Values estimated by a neural network for materials that may not exist:

With ML-r²SCAN, we obtain for a Ni/InAlP$_2$(001) Schottky junction an interface energy of -0.02 J/m2.
With ML-r²SCAN, we obtain for an Y$_3$Au$_2$/O-terminated diamond(001) Schottky junction an interface energy of -6.11 J/m2.